Formula & Functional & Remark & Result \\
\hline
amorphous Al0.7Si0.3O1.2N0.3 on monolayer MoS2 & ML-r2SCAN with hybrid band edges & a learned potential made the glass; this method failed a lab check & conduction band offset (Al0.7Si0.3O1.2N0.3 minus MoS2) 2.21 eV \\
a-Ta0.9Sc0.1O2.06N0.23/4H-SiC interface & ML-r2SCAN with hybrid band edges & a learned potential made the glass; this method failed a lab check & conduction band offset (Ta0.9Sc0.1O2.06N0.23 minus 4H-SiC) 0.14 eV \\